Estimated by a model fitted to DFT

Q: What does ML-predicted r2SCAN+rVV10 give for a TmAu(110) [Pm-3m]/Bi$_{2}$O$_{2}$Se(103) [I4/mmm] junction (remark: this method failed a lab check: work of separation)?
A: The work of separation is 2.23 J/m².